Predictions of a model fitted to DFT for known or invented materials (not calculations)

With ML-r2SCAN+U shifted to the HSE06 gap, we obtain for Co2 O8 Pt1 V2 (space group R-3) an absorption coefficient at 589 nm from direct transitions of 0.0 per μm.
With ML-r2SCAN+rVV10 shifted to the HSE06 gap, we obtain for Cs2LiGaBi2 (space group Ibam) an absorption coefficient at 589 nm from direct transitions of 25.3 per μm.
With ML-r2SCAN+rVV10 shifted to the HSE06 gap, we obtain for Ba1 Br6 Pb1 Tl2 (space group R3) an absorption coefficient at 589 nm from direct transitions of 0.0 per μm.
With ML-r2SCAN+rVV10 shifted to the HSE06 gap, we obtain for C30H28N4 (space group P-1) an absorption coefficient at 589 nm from direct transitions of 0.0 per μm.
Calculations on Th4MnCr3S9O3 (space group P21/m) with ML-r2SCAN+rVV10 shifted to the HSE06 gap yield an absorption coefficient at 589 nm from direct transitions of 1.7 per μm.
With ML-r2SCAN shifted to the HSE06 gap, we obtain for Ca1 O3 Se1 (space group P2_1) an absorption coefficient at 589 nm from direct transitions of 0.0 per μm.
With ML-r2SCAN+U shifted to the HSE06 gap, we obtain for Mn1 O8 P2 Sr1 (space group P-3) an absorption coefficient at 589 nm from direct transitions of 0.0 per μm.
Calculations on C16H20O3S (space group Cc) with ML-r2SCAN+rVV10 shifted to the HSE06 gap yield an absorption coefficient at 589 nm from direct transitions of 0.0 per μm.
Calculations on H11 La1 N10 O6 Ti7 (space group I2_12_12_1) with ML-r2SCAN+rVV10 shifted to the HSE06 gap yield an absorption coefficient at 589 nm from direct transitions of 0.0 per μm.
Calculations on Ba4 Ga2 N13 Re1 Sc6 (space group I4) with ML-r2SCAN shifted to the HSE06 gap yield an absorption coefficient at 589 nm from direct transitions of 0.7 per μm.
Calculations on Ni1 O3 Se1 (space group P-1) with ML-r2SCAN shifted to the HSE06 gap yield an absorption coefficient at 589 nm from direct transitions of 0.0 per μm.
Calculations on Br8 Cr1 H22 O12 Sr26 (space group P-1) with ML-r2SCAN+rVV10 shifted to the HSE06 gap yield an absorption coefficient at 589 nm from direct transitions of 0.0 per μm.
With ML-r2SCAN+rVV10 shifted to the HSE06 gap, we obtain for C4H22Cl3O10Eu (space group P-1) an absorption coefficient at 589 nm from direct transitions of 0.0 per μm.
Calculations on C5H6FN3O (space group Pnma) with ML-r2SCAN+rVV10 shifted to the HSE06 gap yield an absorption coefficient at 589 nm from direct transitions of 0.0 per μm.
With ML-r2SCAN shifted to the HSE06 gap, we obtain for CaSnIrO6 (space group P-31c) an absorption coefficient at 589 nm from direct transitions of 6.6 per μm.
Calculations on Fe1 Ga2 O24 P6 Si3 (space group P1) with ML-r2SCAN+U shifted to the HSE06 gap yield an absorption coefficient at 589 nm from direct transitions of 0.0 per μm.
With ML-r2SCAN shifted to the HSE06 gap, we obtain for Ce1 Cs2 F9 Fr1 Rb2 (space group P4_2nm) an absorption coefficient at 589 nm from direct transitions of 0.0 per μm.
Calculations on cubic KCaF3 with ML-r2SCAN+U shifted to the HSE06 gap yield an absorption coefficient at 589 nm from direct transitions of 0.0 per μm.
Calculations on F6 K3 Ti1 (space group P-1) with ML-r2SCAN+U shifted to the HSE06 gap yield an absorption coefficient at 589 nm from direct transitions of 0.0 per μm.
With ML-r2SCAN shifted to the HSE06 gap, we obtain for Ge2 K1 N3 (space group Cmc2_1) an absorption coefficient at 589 nm from direct transitions of 0.0 per μm.
With ML-r2SCAN shifted to the HSE06 gap, we obtain for Sr2InSbO6 (space group P21/c) an absorption coefficient at 589 nm from direct transitions of 0.0 per μm.
Calculations on O4 Tl1 V1 Zn1 (space group R-3) with ML-r2SCAN+rVV10 shifted to the HSE06 gap yield an absorption coefficient at 589 nm from direct transitions of 0.0 per μm.
Calculations on pectolite (NaCa2Si3O8(OH)) with ML-r2SCAN shifted to the HSE06 gap yield an absorption coefficient at 589 nm from direct transitions of 0.0 per μm.
Calculations on As1 F1 Mg1 O4 Zn1 (space group C2/c) with ML-r2SCAN shifted to the HSE06 gap yield an absorption coefficient at 589 nm from direct transitions of 0.0 per μm.